Estimated by a model fitted to DFT

{"compound": "Fm3̄m Co(110) with a P3̄1c Ti₃O(101̄0) overlayer", "method": "ML-estimated r²SCAN+rVV10", "work of separation [J/m²]": 4.94}
{"compound": "R-3m PtCoO2(0001) on Cmc21 WP2(021)", "method": "ML-estimated r²SCAN+rVV10", "work of separation [J/m²]": 4.81}
{"compound": "Pnma BaI₂(001) with a F4̄3m AlSb(111)B overlayer", "method": "ML-estimated r²SCAN+rVV10", "work of separation [J/m²]": 0.36}
{"compound": "Cmcm YSi(001) on Fm-3m LaMg3(100)", "method": "ML-estimated r²SCAN+rVV10", "work of separation [J/m²]": 1.88}
{"compound": "P3̄m1 Hf₂N₂S(0001) with a R3̄m CuCrO₂(11̄02) overlayer", "method": "ML-estimated r²SCAN+rVV10", "work of separation [J/m²]": 1.55}
{"compound": "R-3c Ni3C(11-23) on Fm-3m Ag(110)", "method": "ML-estimated r²SCAN+rVV10", "work of separation [J/m²]": 2.44}
{"compound": "Im3̄m V(100) with a Fm3̄m LaS(100) overlayer", "method": "ML-estimated r²SCAN+rVV10", "work of separation [J/m²]": 1.98}
{"compound": "Fm3̄m Ag(111) with a P6/mmm YbSi₂(101̄1) overlayer", "method": "ML-estimated r²SCAN+rVV10", "work of separation [J/m²]": 1.71}
{"compound": "Fm3̄m Ba₂MgWO₆(110) with a P4₂/mnm SnO₂(100) overlayer", "method": "ML-estimated r²SCAN+rVV10", "work of separation [J/m²]": 1.45}
{"compound": "Pm3̄m ScPt₃(110) with an I4/mmm TiAl₃(001) overlayer", "method": "ML-estimated r²SCAN+rVV10", "work of separation [J/m²]": 5.03}
{"compound": "P6₃/mmc AgCoO₂(101̄0) with a P6₃/mmc V₂GaC(101̄0) overlayer", "method": "ML-estimated r²SCAN+rVV10", "remark": "this method failed a lab check: work of separation", "work of separation [J/m²]": 2.51}
{"compound": "P6/mmm YB₂(101̄1) with a P6₃/mcm Ti₅Si₃(101̄0) overlayer", "method": "ML-estimated r²SCAN+rVV10", "work of separation [J/m²]": 3.26}
{"compound": "Pmn2₁ TaIrTe₄(001) with a Pm3̄n Nb₃Pt(111) overlayer", "method": "ML-estimated r²SCAN+rVV10", "work of separation [J/m²]": 2.15}
{"compound": "RuAl(110)/LiNbO₃(112̄0) (lithium niobate structure)", "method": "ML-estimated r²SCAN+rVV10", "remark": "this method failed a lab check: a work of adhesion's change between two substrates", "work of separation [J/m²]": 1.54}
{"compound": "Fm3̄m SrF₂(111) with a P6₃/mmc Co(101̄0) overlayer", "method": "ML-estimated r²SCAN+rVV10", "remark": "this method failed a lab check: work of separation", "work of separation [J/m²]": 0.54}
{"compound": "Fd3̄m LaRu₂(100) with a P6₃/mmc NiSb(101̄0) overlayer", "method": "ML-estimated r²SCAN+rVV10", "work of separation [J/m²]": 2.65}